At the ML-r2SCAN level, Mn₃Mo₂Rh₄W₁₂ (Pm) shows a formation energy per atom of -0.02 eV per atom.